Calculated results with some random noise added

We ran approximate hybrid DFT (HSE06) on the Zr–Ge complex (ZrY–GeY) in cubic Y$_{2}$O$_{3}$ (Ia$\bar{3}$) and found that its transition level above valence band (-1/-2) is 5.02 eV.
When the vacancy–Nb complex (VO–NbHf) in baddeleyite-type HfO$_{2}$ is calculated with approximate hybrid DFT (HSE06), the transition level above valence band (0/-1) is 4.62 eV.
We ran approximate hybrid DFT (HSE06) on the Sn–N complex (SnIn–NO) in bixbyite In$_{2}$O$_{3}$ (remark: the host may rearrange around N_O–Sn_In(+3)) and found that its transition level above valence band (+3/+2) is 1.45 eV.
When the vacancy–S complex (VGa–SO) in beta-Ga$_{2}$O$_{3}$ (C2/m) is calculated with approximate hybrid DFT (HSE06) (remark: S_O–v_Ga(+5) may not be converged; S_O–v_Ga(+3) can rearrange into a lower defect; S_O–v_Ga can rearrange into a lower defect), the transition level above valence band (+5/+3) is 1.55 eV.
When the vacancy–Li complex (VZn–LiZn) in InGaZnO$_{4}$ (P2/m) (alloy in an ordered configuration) is calculated with approximate hybrid DFT (HSE06), the transition level above valence band (-2/-3) is 1.83 eV.
We ran approximate hybrid DFT (HSE06) on N on O's site next to Sn on Si's site in alpha-quartz SiO2 (P3221) (remark: the host may rearrange around N_O–Sn_Si(+2)) and found that its transition level above valence band (+2/+1) is 0.48 eV.
When N on O's site next to interstitial Cu in α-Al2O3 (R-3c) is calculated with approximate hybrid DFT (HSE06), the transition level above valence band (+3/+2) is 0.71 eV.
We ran approximate hybrid DFT (HSE06) on the Y–Y complex (YZr–YHf) in ordered Hf$_{0.5}$Zr$_{0.5}$O$_{2}$ (Pc) (alloy in an ordered configuration) (remark: the host may rearrange around Y_Hf–Y_Zr(+2); the host may rearrange around Y_Hf–Y_Zr(+1)) and found that its transition level above valence band (+2/+1) is 0.46 eV.
When the vacancy–Si complex (VAl–SiAl) in wurtzite AlN (P6$_{3}$mc) is calculated with approximate hybrid DFT (HSE06), the transition level above valence band (+1/0) is 0.68 eV.
We ran approximate hybrid DFT (HSE06) on the Mo–C complex (MoW–CS) in 2H-WS$_{2}$ (P6$_{3}$/mmc) and found that its transition level above valence band (0/-1) is 0.74 eV.
When the P–P complex (PSi–PSi) in Si$_{2}$N$_{2}$O (Cmc2$_{1}$) is calculated with approximate hybrid DFT (HSE06), the transition level above valence band (0/-2) is 5.39 eV.
We ran approximate hybrid DFT (HSE06) on a substitutional Te impurity at the P site (TeP) in zinc-blende GaP (remark: the host may rearrange around Te_P(-1); at or just beyond a band edge in HSE06) and found that its transition level above valence band (+1/-1) is 2.22 eV.
When Ga on Sn's site next to Ga on Sn's site in rutile SnO2 (P42/mnm) is calculated with approximate hybrid DFT (HSE06) (remark: the host may rearrange around Ga_Sn–Ga_Sn(+1)), the transition level above valence band (+1/0) is 0.66 eV.
When Ga on Si's site next to vanadium (V, which isn't a vacancy) on Si's site in 4H-SiC (P63mc) is calculated with approximate hybrid DFT (HSE06), the transition level above valence band (-1/-2) is 2.73 eV.
We ran approximate hybrid DFT (HSE06) on the vacancy–C complex (VAs–CAs) in zinc-blende AlAs and found that its transition level above valence band (0/-2) is 1.66 eV.
We ran approximate hybrid DFT (HSE06) on the N–Ga complex (NO–GaMg) in rock-salt MgO and found that its transition level above valence band (0/-2) is 6.57 eV.
We ran approximate hybrid DFT (HSE06) on the vacancy–Mg complex (VGa–MgGa) in zinc-blende GaAs (F$\bar{4}$3m) (remark: Mg_Ga–v_Ga can rearrange into a lower defect) and found that its transition level above valence band (-3/-4) is 0.97 eV.
When the F–Cl complex (FO–ClO) in monoclinic ZrO$_{2}$ (P2$_{1}$/c) is calculated with approximate hybrid DFT (HSE06), the transition level above valence band (+4/+2) is 0.47 eV.